Estimates from a network trained on simulations for possibly hypothetical materials:

Task: estimate the ML-r²SCAN with HSE06 band edges result for Pd₂B on an O-terminated diamond(111) substrate (remark: this method failed a lab check).
Answer: Schottky barrier Φn 3.36 eV